HfRu$_{4}$Sn$_{3}$ (space group I4/mmm, no. 139); ML-r2SCAN+rVV10; ΔE$_{f}$: -0.38 eV per atom
Si-Sc-O-N glass (cation ratio Si:Sc = 78:22, N/(N+O) = 0.19); an ML model of a learned potential; mass density (ρ): 2.67 g/cm^3
monoclinic ScTaO$_{4}$(010)/orthorhombic P(010) heterostructure; ML-r2SCAN+rVV10 with HSE06 band edges; VBO (ScTaO$_{4}$ relative to P): -3.47 eV
TiV$_{4}$Al$_{2}$Ca$_{3}$ (space group R-3m, no. 166); ML-DFT-r2SCAN; electron-phonon resistivity at 300 K: 102 μΩ·cm
CaLaGd3OsO9 (space group Cmm2); ML-DFT-r2SCAN; ΔE$_{f}$: -3.12 eV per atom
MgNb$_{4}$Se$_{8}$ (space group R-3m, no. 166), neutral vacant selenium site ($\mathrm{Va_{Se}}$), Se-rich; ML-DFT-r2SCAN; defect formation enthalpy ΔH$_{f}$: 2.94 eV
BaRh$_{6}$As$_{4}$ (space group P-6m2, no. 187); ML-DFT-r2SCAN; ω$_{p}$: 2.94 eV
amorphous Fe45Sn30B25; ML-DFT-r2SCAN (remark: a learned potential made the glass); formation energy per atom: 0.25 eV per atom
K3Tb2V3CrBr18 (space group R-3); ML-GW (G₀W₀@HSE06) (remark: 4f levels left out); estimated electronic band gap: 3.30 eV
PbBeTiO$_{4}$ (space group Cm, no. 8); ML-DFT-r2SCAN; m$_{e}$*: 1.79 m_e
BaV$_{10}$S$_{16}$ (space group P-1, no. 2), (100) face; ML-r2SCAN+rVV10; work function Φ: 4.84 eV
InP(100) contacted by Mg$_{2}$Er; ML-r2SCAN with HSE06 band edges (remark: this method failed a lab check; 4f levels left out); n-type Schottky barrier: 0.04 eV
ZnWGaO$_{x}$ glass (Zn:W:Ga = 63:23:14); ML-r2SCAN+rVV10 (remark: a learned potential made the glass); mass density (ρ): 5.89 g/cm^3
IrMn$_{4}$P$_{2}$ (space group P4$_{2}$/mnm, no. 136); ML-DFT-r2SCAN; estimated electronic band gap: 0.00 eV
CoAl(110) on ZnO(11−20) (wurtzite structure); ML-r2SCAN+rVV10 with HSE06 band edges; n-type Schottky barrier: -0.10 eV
AlHfZrO$_{x}$ glass (Al:Hf:Zr = 44:32:24); ML-r2SCAN+rVV10 (remark: a learned potential made the glass); formation energy per atom: -3.51 eV per atom